# Surrogate-model predictions for known or invented materials (not first-principles results)

ML-r2SCAN gives tetragonal Sc4Pt3In in P4/mmm a 11 component of the elastic stiffness tensor in Voigt notation of 173 GPa.
ML-r2SCAN predicts that BaNb3O7N in Cm has a Pugh's ductility index (B/G) of 2.7.
ML-r²SCAN+rVV10 with HSE06 band edges predicts that a S antisite on the Se site in monoclinic F2SeS2 in P21/c (in the growth regime where the defect forms most readily) (remark: further charges may be stable) has a formation energy (charge +2, Fermi level at VBM) of 0.3 eV.
ML-r2SCAN gives orthorhombic AgBiSeBr2 in Cmcm an intensity of the strongest IR band of 333 km/mol.